Surrogate-model predictions

cubic AlP(111)A/hexagonal YSF(0001) interface by ML-predicted r²SCAN+rVV10 -> ideal work of separation (W<sub>sep</sub>) 1.3 J m⁻²
hexagonal MoP(0001)/CrVO4-type InVO<sub>4</sub>(010) interface by ML-predicted r²SCAN+rVV10 (remark: this method failed a lab check: work of separation) -> ideal work of separation (W<sub>sep</sub>) 2.68 J m⁻²
cubic Si(111)/zircon-type ZrSiO<sub>4</sub>(100) interface by ML-predicted r²SCAN+rVV10 -> ideal work of separation (W<sub>sep</sub>) 1.35 J m⁻²
tetragonal Hf<sub>3</sub>Ge<sub>2</sub>(110)/tetragonal Ta<sub>5</sub>Si<sub>3</sub>(110) interface by ML-predicted r²SCAN+rVV10 -> ideal work of separation (W<sub>sep</sub>) 4.44 J m⁻²
cubic LaPd<sub>3</sub>(110)/CsCl-type TiTc(100) interface by ML-predicted r²SCAN+rVV10 -> ideal work of separation (W<sub>sep</sub>) 3.8 J m⁻²
P-6m2 MoP(10-11) on P63/mmc C(0001) by ML-predicted r²SCAN+rVV10 -> ideal work of separation (W<sub>sep</sub>) 0.54 J m⁻²
cubic Fe(111)/orthorhombic FeSe<sub>2</sub>(010) interface by ML-predicted r²SCAN+rVV10 (remark: this method failed a lab check: work of separation) -> ideal work of separation (W<sub>sep</sub>) 2.26 J m⁻²
P63/mmc Ti2GaN(0001) on Cmcm CaTi2O4(010) by ML-predicted r²SCAN+rVV10 -> ideal work of separation (W<sub>sep</sub>) 4.12 J m⁻²
tetragonal Nb<sub>3</sub>B<sub>2</sub>(110)/orthorhombic Ag<sub>3</sub>Sn(001) interface by ML-predicted r²SCAN+rVV10 -> ideal work of separation (W<sub>sep</sub>) 3 J m⁻²
B1 MgO(100)/wurtz-stannite AgCd<sub>2</sub>GaS<sub>4</sub>(100) interface by ML-predicted r²SCAN+rVV10 -> ideal work of separation (W<sub>sep</sub>) 0.48 J m⁻²
hexagonal Be(0001)/hexagonal Ti(10-10) interface by ML-predicted r²SCAN+rVV10 -> ideal work of separation (W<sub>sep</sub>) 3.86 J m⁻²
rhombohedral La<sub>2</sub>GeI<sub>2</sub>(0001)/hexagonal K<sub>3</sub>Sb(0001) interface by ML-predicted r²SCAN+rVV10 -> ideal work of separation (W<sub>sep</sub>) 0.31 J m⁻²